To the reader: each result here is what a machine-learned model estimates the named functional would give, not a calculation or measurement. Some random noise has been added.

Entry for the Al_Ge substitutional defect at the interface of PdH (relaxed from COD 1539199) on Ge(110) (remark: an idealized interface): ML-predicted r²SCAN best-site segregation energy (interface minus semiconductor interior) = -1.2 eV.
The ML-predicted r²SCAN data give the interfacial segregation energy for the C_Si substitutional defect where La₀.₉Ga₀.₁O₁.₅ meets SiGe(100) (remark: an idealized interface; a learned potential made the glass) as -1.0 eV.
Density functional theory with ML-predicted r²SCAN puts the relaxed work of adhesion for Co(0001) deposited over chlorine at a dose of 5.4e14 cm^-2 on YOF(0001) (remark: not checked against measurements) at about 0.1 J/m^2.
The trap binding energy (last interstitial only, all species neutral, positive if trapped) that ML-predicted HSE06 assigns to the complex formed when an extra hydrogen atom between lattice sites joins a single Sn2V defect in diamond-cubic Ge (Fd-3m) is about 1.9 eV.
Estimated work of separation after relaxation for Ru(0001) deposited over carbon at a coverage of 0.56 ML on Ga-terminated Ti₂GaC(0001) (remark: not checked against measurements) (ML-predicted r²SCAN): 2.6 J/m^2.
In the ML-predicted r²SCAN description of an interface between Al₂Ti₂O₇ and Si(100) containing a single iron interstitial (remark: an idealized interface; a learned potential made the glass), the dopant segregation energy (best interface site relative to the semiconductor interior, negative if the interface is preferred) is 0.3 eV.
ML-predicted r²SCAN puts the interface segregation energy (referenced to the dopant inside the semiconductor, negative if the best interface site attracts it) for carbon on the Ge sublattice sitting between the ZrGe₂ film and the Ge(100) surface (remark: an idealized interface) at -0.6 eV.
For a system consisting of the Cr(110)/NbN(110) boundary decorated with 1.0e15 fluorine atoms per square centimetre (remark: this method has passed no lab check, and failed one on pairs that react), the ML-predicted r2SCAN+rVV10 relaxed work of adhesion is 1.3 J/m^2.
We report the ML-predicted r²SCAN segregation energy (best interface site versus semiconductor bulk, negative values favour pile-up) for an interface between Mo and Ge(111) containing a single scandium interstitial (remark: an idealized interface) as about -3.3 eV.
